Machine-learning estimates for materials that may not exist (not first-principles results):

[ML-r2SCAN meta-GGA] In3Mo4RuO11 (P-6m2): shear modulus = 42.3 GPa
[ML-r²SCAN with hybrid band edges] a-La0.5Sc0.5O0.91N0.39/GaAs interface (remark: a learned potential made the glass; this method failed a lab check): conduction band discontinuity (La0.5Sc0.5O0.91N0.39 relative to GaAs) = 1.31 eV
[ML-r²SCAN with HSE06 band edges] Ta2Ni/Si(110) metal-semiconductor junction (remark: this method failed a lab check): n-type Schottky barrier height = 0.49 eV
[ML-r²SCAN+rVV10 with HSE06 band edges] Ru(10-11) contact to ZrS3 monolayer (remark: this method failed a lab check): n-type Schottky barrier height = 0.12 eV